Task: estimate the ML-r²SCAN result for amorphous FeSiP (atomic ratio Fe:Si:P = 63:9:28) (remark: a learned potential made the glass).
Answer: density ρ 6.5 g/cm³

Task: estimate the ML-r2SCAN+rVV10 result for amorphous In–Nb–Ta–Hf–O (10.3 at.% In, 8.7 at.% Nb, 7.8 at.% Ta, 5.5 at.% Hf and 67.7 at.% O) (remark: a learned potential made the glass).
Answer: density ρ 6.8 g/cm³

Task: estimate the ML-r2SCAN+rVV10 result for amorphous GeSiSe (atomic ratio Ge:Si:Se = 42:21:37) (remark: a learned potential made the glass).
Answer: density ρ 4.3 g/cm³

Task: estimate the ML-r²SCAN result for amorphous FeCoNb (atomic ratio Fe:Co:Nb = 46:37:17) (remark: a learned potential made the glass).
Answer: density ρ 8.4 g/cm³

Q: What does ML-r2SCAN+rVV10 give for amorphous Sn51Ba28K21 oxide (remark: a learned potential made the glass)?
A: The density ρ is 5.4 g/cm³.

Q: What does ML-r²SCAN give for amorphous Ni56La28Fe10Sc6 (remark: a learned potential made the glass)?
A: The density ρ is 7.3 g/cm³.

Q: What does ML-r²SCAN give for amorphous FeCoTiB (atomic ratio Fe:Co:Ti:B = 65:13:5:17) (remark: a learned potential made the glass)?
A: The density ρ is 7.4 g/cm³.

Task: estimate the ML-r2SCAN+rVV10 result for amorphous Si50Co39Ba11 oxide (remark: a learned potential made the glass).
Answer: density ρ 3.6 g/cm³

Task: estimate the ML-r2SCAN+rVV10 result for amorphous Nb–Al–O (21.1 at.% Nb, 10.4 at.% Al and 68.5 at.% O) (remark: a learned potential made the glass).
Answer: density ρ 4.0 g/cm³

Task: estimate the ML-r²SCAN result for amorphous LaFeWP (atomic ratio La:Fe:W:P = 15:14:5:66) (remark: a learned potential made the glass).
Answer: density ρ 5.4 g/cm³

Q: What does ML-r2SCAN+rVV10 give for amorphous Zr64Hf16Al12Si8 oxynitride with 37% N (remark: a learned potential made the glass)?
A: The density ρ is 5.9 g/cm³.

Q: What does ML-r2SCAN+rVV10 give for amorphous Sb55As13Te32 (remark: a learned potential made the glass)?
A: The density ρ is 6.0 g/cm³.

Q: What does ML-r2SCAN+rVV10 give for amorphous AsTeS (atomic ratio As:Te:S = 10:59:31) (remark: a learned potential made the glass)?
A: The density ρ is 4.8 g/cm³.

Q: What does ML-r2SCAN+rVV10 give for amorphous In58Al42 oxide (remark: a learned potential made the glass)?
A: The density ρ is 5.5 g/cm³.

Task: estimate the ML-r2SCAN+rVV10 result for amorphous Te–Ta–Ti–Hf–O (10.1 at.% Te, 9.8 at.% Ta, 9.5 at.% Ti, 2.2 at.% Hf and 68.3 at.% O) (remark: a learned potential made the glass).
Answer: density ρ 6.0 g/cm³

Q: What does ML-r2SCAN+rVV10 give for amorphous Nb58La17Hf17Ba8 oxide (remark: a learned potential made the glass)?
A: The density ρ is 5.6 g/cm³.

Task: estimate the ML-r²SCAN result for amorphous Fe72B21P7 (remark: a learned potential made the glass).
Answer: density ρ 7.1 g/cm³

Q: What does ML-r2SCAN+rVV10 give for amorphous SbPSeS (atomic ratio Sb:P:Se:S = 28:7:26:39) (remark: a learned potential made the glass)?
A: The density ρ is 4.1 g/cm³.

Q: What does ML-r2SCAN+rVV10 give for amorphous S84La16 oxide (remark: a learned potential made the glass)?
A: The density ρ is 3.3 g/cm³.

Task: estimate the ML-r2SCAN+rVV10 result for amorphous B45Si31La24 oxynitride with 24% N (remark: a learned potential made the glass).
Answer: density ρ 3.6 g/cm³

Q: What does ML-r2SCAN+rVV10 give for amorphous Hf–La–Bi–O–N (28.7 at.% Hf, 5.9 at.% La, 4.7 at.% Bi, 35.8 at.% O and 24.9 at.% N) (remark: a learned potential made the glass)?
A: The density ρ is 9.2 g/cm³.

Q: What does ML-r2SCAN+rVV10 give for amorphous As34Se46Te13S7 (remark: a learned potential made the glass)?
A: The density ρ is 4.5 g/cm³.

Task: estimate the ML-r²SCAN result for amorphous W77Co14P9 (remark: a learned potential made the glass).
Answer: density ρ 16.6 g/cm³

Task: estimate the ML-r2SCAN+rVV10 result for amorphous Si–Ti–O (28.7 at.% Si, 4.7 at.% Ti and 66.7 at.% O) (remark: a learned potential made the glass).
Answer: density ρ 2.3 g/cm³